Estimates for ideal, clean interfaces

[ML-predicted r2SCAN+rVV10] Ce(111) bonded to Co2Si-structured Ni₂Si(210) (remark: this method has passed no lab check, and failed one on pairs that react): reversible work per unit area to separate the interface into two free surfaces = 3.25 J/m²
[ML-predicted r2SCAN+rVV10] Ta(110) on Ga-ended Ti2GaC(0001) (211 MAX structure) (remark: this method has passed no lab check, and failed one on pairs that react): reversible work per unit area to separate the interface into two free surfaces = 4.26 J/m²
[ML-predicted r2SCAN+rVV10] ZnSnAs₂(100) on a MgAl₂O₄(100) substrate: work per unit area to separate the interface into two free surfaces = 1.48 J/m²
[ML-predicted r2SCAN+rVV10] R-3m Ba2PCl(01-12) on P3221 SiO2(10-10): work per unit area to separate the interface into two free surfaces = 1.23 J/m²
[ML-predicted r2SCAN+rVV10] Ta₄AlC₃(0001) on a Ge₂ON₂(110) substrate (remark: this method failed a lab check: work of separation): work per unit area to separate the interface into two free surfaces = 2.98 J/m²
[ML-predicted r2SCAN+rVV10] TiTc(100) on a LaPb₃(100) substrate: work per unit area to separate the interface into two free surfaces = 2.68 J/m²
[ML-predicted r2SCAN+rVV10] NiAl(111) on a V(100) substrate: work per unit area to separate the interface into two free surfaces = 4.32 J/m²
[ML-predicted r2SCAN+rVV10] ScPt₃(100) on a Ni₃Se₂(101̄1) substrate: work per unit area to separate the interface into two free surfaces = 2.17 J/m²